Surrogate-model predictions

- bixbyite In₂O₃ (Ia3̄), interstitial Mn diffusion, singly positive: ML-DFT-r2SCAN migration barrier 0.75 eV
- diamond cubic Si, defect pair of substitutional Sc and interstitial C: ML-DFT-HSE06 pairing energy (Sc_Si[-] + Cᵢ[0] -> (Sc_Si–Cᵢ)[-], positive if bound) 0.96 eV
- molybdenite (MoS₂) (P6₃/mmc), defect pair of substitutional B on the Mo site and substitutional F on the S site: estimated DFT-HSE06 pairing energy (B_Mo[-] + F_S[0] -> (B_Mo–F_S)[-], positive if bound) 1.56 eV
- wurtzite GaN (P63mc), Be on Ga's site next to interstitial Cl: surrogate DFT-HSE06 (remark: shallow levels aren't counted) ε(+/0) − Ev 0.13 eV
- wurtzite ZnO (P6₃mc), defect pair of substitutional Y on the Zn site and interstitial Li: surrogate DFT-HSE06 pairing energy (Y_Zn[+] + Liᵢ[+] -> (Y_Zn–Liᵢ)[2+], positive if bound) -0.39 eV
- wurtzite AlN (P63mc), As on N's site next to Mn on Al's site: ML-DFT-HSE06 pairing energy (As_N[0] + Mn_Al[+] -> (As_N–Mn_Al)[+], positive if bound) 1.36 eV
- ordered Hf₀.₅Zr₀.₅O₂ (Pc), defect pair of substitutional Lu on the Hf site and substitutional W on the Hf site, modeled as an ordered alloy: ML-estimated DFT-HSE06 pairing energy (Lu_Hf[-] + W_Hf[-] -> (Lu_Hf–W_Hf)[2-], positive if bound) -0.11 eV
- 4H-SiC (P6₃mc), migration of the Ru_Si–v_Si pair, doubly positive: estimated DFT-HSE06 migration barrier 5.95 eV